Surrogate-model predictions

HfO2 (space group Pca21), N migration by the interstitial mechanism, polar orthorhombic, charge -3 | ML-predicted r2SCAN | long-range migration barrier 1.31 eV
3C-SiC (space group F-43m), Cl_Si-Ga_C pair | ML-HSE06 | binding energy (positive if they attract) (Cl_Si(+2) + Ga_C(0) → Cl_Si–Ga_C(+2)) 2.78 eV
m-ZrO2, In on Zr's site next to Sr on Zr's site | ML-HSE06 | binding energy (positive if they attract) (In_Zr(0) + Sr_Zr(0) → In_Zr–Sr_Zr(0)) 0.85 eV
corundum (Al2O3), C substituting for Al paired with Sn on the Al site | estimated HSE06 | defect-pair binding energy for C_Al(+1) + Sn_Al(+1) → C_Al–Sn_Al(+2) 0.37 eV
silicon, extra, interstitial hydrogen atom next to a Ni_i interstitial | ML-predicted HSE06 | binding energy associated with H_i(-1) + Ni_i(0) → H_i–Ni_i(-1) 0.6 eV